Surrogate-model predictions

| Crystal | System | Theory | Remark | Result |
|---|---|---|---|---|
| zinc-blende CdTe | Si atom occupying a Te site next to interstitial Fe | ML-estimated HSE06 | shallow levels aren't counted | ε(0/-1) − E_V 0.99 eV |
| ferroelectric orthorhombic HfO2 | Cu on the Hf sublattice adjacent to one Li atom in place of a host Hf atom | surrogate HSE06 | shallow levels aren't counted | -4/-5 charge-state transition energy above the VBM 2.57 eV |